Machine-learning estimates, not calculations

Pb(001) coating on WSi$_{2}$(001) (molybdenum disilicide type) by estimated r2SCAN+rVV10 (remark: this method has passed no lab check, and failed one on pairs that react) → ideal work of separation 1.5 J/m2
Fd-3m LaRu2(110) on F-43m AlP(110) by estimated r2SCAN+rVV10 (remark: this method failed a lab check: work of separation) → ideal work of separation 2.5 J/m2
Pm-3n Nb3Pt(111) on Fm-3m Ag(111) by estimated r2SCAN+rVV10 → ideal work of separation 2.8 J/m2
film of TaSe$_{3}$(10-1) (P2$_{1}$/m) on Hf$_{5}$Ge$_{3}$(0001) (P6$_{3}$/mcm) by estimated r2SCAN+rVV10 → ideal work of separation 2.5 J/m2
film of AgCd$_{2}$GaS$_{4}$(010) (Pmn2$_{1}$) on Ga$_{2}$Te$_{5}$(100) (I4/m) by estimated r2SCAN+rVV10 → ideal work of separation 0.4 J/m2
film of CoSn$_{2}$(110) (I4/mcm) on Nb$_{3}$B$_{2}$(110) (P4/mbm) by estimated r2SCAN+rVV10 → ideal work of separation 3.2 J/m2
Pm-3m LaPd3(111) on Fm-3m Rb2TeCl6(111) by estimated r2SCAN+rVV10 (remark: this method failed a lab check: work of separation) → ideal work of separation 1.1 J/m2
film of Pd(100) (Fm-3m) on Ta$_{2}$N(11-2-1) (P-31m) by estimated r2SCAN+rVV10 → ideal work of separation 4.8 J/m2